crystal, theory, energy per unit interface area [J m⁻²]
ZrRuSi on c-BN(001), ML-r2SCAN, 3.49
BaSi6 contact to SiGe (110), ML-r2SCAN, 0.28
RhIn contact to CdZnTe2 (001), ML-r2SCAN, 0.76
TiRh3 on BAs(110), ML-r2SCAN, 0.76
LaRh3 contact to AlSb (001), ML-r2SCAN, -0.54
AuSb2 contact to CdZnTe2 (110), ML-r2SCAN, 0.59
TiAl3 contact to InGaAs2 (110), ML-r2SCAN, 0.98
FeSn on Si(111), ML-r2SCAN, 1.24
Cd contact to ZnSe (110), ML-r2SCAN, 0.27
OsB2 contact to diamond (111), ML-r2SCAN, 3.63
Mg3La on ZnO(000-1), ML-r2SCAN, -6.80
LaH2 on GaSb(001), ML-r2SCAN, -0.62
Cr3Ga contact to GaP (001), ML-r2SCAN, 1.43
MgAg on In2AsP(110), ML-r2SCAN, 0.27
ZrNi contact to 3C-SiC (110), ML-r2SCAN, 1.58
ZrCu5 on InAlAs2(110), ML-r2SCAN, 0.61